ML estimates for materials that may not exist:

1. AgTa on amorphous ZrO2 with 4.5 O/nm² between them: ML-r2SCAN meta-GGA (remark: a learned potential made the glass) unrelaxed work of separation 2.92 J/m²
2. crystalline Cu3Ni in contact with a-ZrO2, interfacial oxygen 2 nm⁻²: ML-r2SCAN meta-GGA (remark: a learned potential made the glass) unrelaxed work of separation 1.89 J/m²
3. crystalline Ag3AlN4 on amorphous Al2O3: ML-r2SCAN meta-GGA (remark: a learned potential made the glass) unrelaxed work of separation 1.32 J/m²
4. Pb3Nb in contact with a-ZrO2: ML-r2SCAN meta-GGA (remark: a learned potential made the glass) unrelaxed work of separation 0.33 J/m²
5. largely disordered NbTl in contact with a-ZrO2, interfacial oxygen 2 nm⁻²: ML-r2SCAN meta-GGA (remark: a learned potential made the glass) unrelaxed work of separation 2.37 J/m²
6. Re3Pd in contact with a-Al2O3: ML-r2SCAN meta-GGA (remark: a learned potential made the glass) unrelaxed work of separation 1.42 J/m²
7. crystalline TaTiN2 in contact with a-Al2O3: ML-r2SCAN meta-GGA (remark: a learned potential made the glass) unrelaxed work of separation 0.88 J/m²
8. CdNi in contact with a-ZrO2, interfacial oxygen 7 nm⁻²: ML-r2SCAN meta-GGA (remark: a learned potential made the glass) unrelaxed work of separation 2.76 J/m²
9. crystalline Ti3NiN4 in contact with a-HfO2: ML-r2SCAN meta-GGA (remark: a learned potential made the glass) unrelaxed work of separation 1.77 J/m²
10. Bi3Co in contact with a-SiO2: ML-r2SCAN meta-GGA (remark: a learned potential made the glass) unrelaxed work of separation 0.04 J/m²
11. Ta3Be in contact with a-Al2O3: ML-r2SCAN meta-GGA (remark: a learned potential made the glass) unrelaxed work of separation 2.98 J/m²
12. OsZr on amorphous SiO2: ML-r2SCAN meta-GGA (remark: a learned potential made the glass) unrelaxed work of separation 2.28 J/m²
13. PdIr in contact with a-ZrO2: ML-r2SCAN meta-GGA (remark: a learned potential made the glass) unrelaxed work of separation 1.34 J/m²
14. Mn3Co in contact with a-HfO2: ML-r2SCAN meta-GGA (remark: a learned potential made the glass) unrelaxed work of separation 2.70 J/m²
15. Hf3Ba in contact with a-ZrO2, interfacial oxygen 4.5 nm⁻²: ML-r2SCAN meta-GGA (remark: a learned potential made the glass) unrelaxed work of separation 3.29 J/m²
16. LaPt in contact with a-HfO2: ML-r2SCAN meta-GGA (remark: a learned potential made the glass) unrelaxed work of separation 2.73 J/m²